{"formula": "orthorhombic Pd2B", "sg": "Pnnm, no. 58", "xc": "ML-r²SCAN", "remark": "without LO-TO splitting", "top optical phonon [cm⁻¹]": 657}
{"formula": "bcc wolfram", "case": "single vanadium impurity atom", "xc": "ML-r²SCAN", "heat of solution from its element [eV]": -0.4}
{"formula": "Sr2TaN3", "sg": "C2/c", "case": "Ni on Ta's site", "xc": "ML-r²SCAN with HSE06 band edges", "remark": "further charges may be stable", "transition level above valence band (0/-1) [eV]": 1.7}
{"formula": "Nb2MoO8", "sg": "P1", "case": "Mo on Nb's site", "xc": "ML-DD-RSH-CAM", "remark": "further charges may be stable", "transition level above valence band (+1/0) [eV]": 3.0}
{"formula": "BAs(001) contacted by Cu", "xc": "ML-r²SCAN", "interface energy [J/m²]": 1.1}
{"formula": "InAlAs2(110) contacted by Hf2Ga3", "xc": "ML-r²SCAN", "interface energy [J/m²]": 0.8}
{"formula": "triclinic Ba2PdCrO6", "sg": "P-1, no. 2", "xc": "ML-r²SCAN", "electronic permittivity": 6.6}
{"formula": "hexagonal In5ZnSb3", "sg": "P63/mcm, no. 193", "case": "neutral vacancy on the In sublattice (V_In), indium-rich environment", "xc": "ML-r²SCAN", "defect formation energy [eV]": 0.1}